orthorhombic Be₂KPH₂ in Cmcm, #63 was studied in ML-r2SCAN meta-GGA, where its estimated energy gap equals 2.94 eV. Within ML-r²SCAN+rVV10 with HSE06 band edges, Ga(010) on C(110) (diamond structure) is found to have an n-type SBH of 4.10 eV. Rb₂Se₃(010) (Cmc2₁) covered by CuBSe₂(101) (I4̄2d), lattice match 2 was studied in ML-r²SCAN+rVV10 (remark: this method failed a lab check), where its work of separation equals 0.65 J/m². Within ML-r²SCAN+rVV10, a (110)-oriented surface of orthorhombic TiGaAgSe₄ in Imma, #74 is found to have an E_surf of 0.44 J/m².